At the ML-HSE level, a vacant arsenic site in CdSiAs$_2$ (space group I-42d) (remark: further charges may be stable) shows a transition level above valence band (0/-1) of 0.52 eV.
According to ML-r2SCAN with HSE06 band edges, antisite oxygen on the beryllium sublattice in Zn$_2$BeO$_3$ (space group P2$_1$/c) (remark: further charges may be stable) has a transition level above valence band (0/-1) of 2.26 eV.
According to ML-r2SCAN with HSE06 band edges, a nitrogen substitutional on sulfur in Cd$_2$SeS (space group Cm) (remark: further charges may be stable) has a transition level above valence band (0/-1) of 0.34 eV.
According to ML-r2SCAN+rVV10 with HSE06 band edges, a nickel substitutional on cadmium in HgCd$_7$Te$_8$ (space group F-43m) (remark: further charges may be stable) has a transition level above valence band (0/-1) of 0.99 eV.